Estimates, from a fitted model

# ML-estimated bulk modulus [GPa]; ML-estimated highest Γ-point phonon frequency [cm⁻¹]; ML-estimated Debye temperature [K]; ML-estimated volume per atom [Å³]
K4Ta8GeP4O34 is 90, 1200, 400, 14.24
strontium bromate (Sr(BrO3)2) (space group P2_1) is 29, 840, 250, 16.43
Mo3Sb5.86S1.14 is 120, 350, 290, 21.3
Li3ReO5 is 69, 900, 440, 9.86
Mg0.49Fe0.51O is 150, 530, 620, 9.92
LaNiAl3O7 is 140, 890, 540, 11.61
Zn0.49Fe0.4444Ga0.0386Ti0.027O is 150, 620, 440, 11.35
Au4Se3Tl2 is 25, 220, 99, 24.6
Nb0.8W0.2 is 190, 230, 280, 17.49
FeAu5 is 150, 170, 170, 16.32
Li6Ce2Si3Ru3O18 is 100, 980, 490, 11.20
NiBr2O6 is 32, 910, 290, 13.97
LaN0.98O4F0.02 is 72, 1400, 340, 13.20
Cu2SiO4 is 100, 950, 480, 10.56
Eu5Al3 is 28, 200, 190, 31.6
Na4IrS4 (space group I4/m) is 26, 390, 240, 21.4